Machine-learning estimates, not calculations

Q: What does ML-predicted r²SCAN+rVV10 give for P63/mmc AuSn(10-11) on Fm-3m Mg2Sn(111) (remark: this method failed a lab check: work of separation)?
A: The interfacial work of separation is 1.37 J m-2.

Task: estimate the ML-predicted r²SCAN+rVV10 result for In(101) in contact with SrF$_{2}$(110) (remark: this method failed a lab check: a work of adhesion's change between two substrates).
Answer: interfacial work of separation 0.34 J m-2

Q: What does ML-predicted r²SCAN+rVV10 give for P$\bar{3}$m1 SrMg$_{2}$Bi$_{2}$(10$\bar{1}$1) with an I4/mcm Ta$_{2}$B(101) overlayer (remark: this method failed a lab check: work of separation)?
A: The interfacial work of separation is 1.97 J m-2.

Q: What does ML-predicted r²SCAN+rVV10 give for Pnma La$_{2}$TiO$_{5}$(001) with a Pm$\bar{3}$m YbPd(110) overlayer (remark: this method failed a lab check: work of separation)?
A: The interfacial work of separation is 1.5 J m-2.

Task: estimate the ML-predicted r²SCAN+rVV10 result for Fm-3m Au(110) on R-3m Sr3V2O8(01-15) (remark: this method failed a lab check: work of separation).
Answer: interfacial work of separation 0.76 J m-2

Q: What does ML-predicted r²SCAN+rVV10 give for CuAu(101) in contact with YPO$_{4}$(100) (remark: this method failed a lab check: a work of adhesion's change between two substrates)?
A: The interfacial work of separation is 0.72 J m-2.

Task: estimate the ML-predicted r²SCAN+rVV10 result for Fd$\bar{3}$m LaNi$_{2}$(111) with a P6/mmm SrPd$_{5}$(10$\bar{1}$0) overlayer.
Answer: interfacial work of separation 4.01 J m-2

Task: estimate the ML-predicted r²SCAN+rVV10 result for P$\bar{3}$m1 SrZn$_{2}$As$_{2}$(10$\bar{1}$1) with a Fm$\bar{3}$m Ag(110) overlayer (remark: this method failed a lab check: work of separation).
Answer: interfacial work of separation 1.17 J m-2

Q: What does ML-predicted r²SCAN+rVV10 give for TiN(001) on SrF2(111) (fluorite structure) (remark: this method failed a lab check: a work of adhesion's change between two substrates)?
A: The interfacial work of separation is 0.53 J m-2.

Task: estimate the ML-predicted r²SCAN+rVV10 result for P6/mmm ThNi2(0001) on I4/mmm La2O2Te(101) (remark: this method failed a lab check: work of separation).
Answer: interfacial work of separation 1.24 J m-2

Q: What does ML-predicted r²SCAN+rVV10 give for F$\bar{4}$3m NiMnSb(100) with a P6$_{3}$mc MoN(10$\bar{1}$0) overlayer?
A: The interfacial work of separation is 3.2 J m-2.

Task: estimate the ML-predicted r²SCAN+rVV10 result for Cu₂ZnGeS₄(001) (I4̄2m) on top of GeSe(001) (Pnma).
Answer: interfacial work of separation 0.49 J m-2

Q: What does ML-predicted r²SCAN+rVV10 give for Fm-3m Ca(100) on Cmc21 Bi2SiO5(100) (remark: this method failed a lab check: work of separation)?
A: The interfacial work of separation is 2.97 J m-2.

Task: estimate the ML-predicted r²SCAN+rVV10 result for Os(0001) on CaTiO3(001) (orthorhombic perovskite structure) (remark: this method failed a lab check: a work of adhesion's change between two substrates).
Answer: interfacial work of separation 1.51 J m-2

Q: What does ML-predicted r²SCAN+rVV10 give for Fd-3m MgAl2O4(100) on Pnma CaZrO3(010)?
A: The interfacial work of separation is 2.54 J m-2.

Q: What does ML-predicted r²SCAN+rVV10 give for P$\bar{3}$m1 CaMg$_{2}$N$_{2}$(10$\bar{1}$1) with a P6$_{3}$/mmc Lu(0001) overlayer (remark: this method failed a lab check: work of separation)?
A: The interfacial work of separation is 1.5 J m-2.